Machine-learning estimates, not calculations

With surrogate HSE06 hybrid DFT, we obtain for Br on As's site next to Sb on Ga's site in CuAu-I ordered InGaAs2 (P-4m2) (an ordered alloy) a binding energy for (Br_As–Sb_Ga)^{•} formed from Br_As^{••} + Sb_Ga^{••} + 3 e⁻ (positive = bound) of -0.28 eV.
Calculations on Al on Y's site next to C on O's site in cubic Y2O3 (Ia-3) with estimated HSE06 hybrid DFT yield a binding energy for neutral pair from neutral constituents (positive = bound) of 1.39 eV.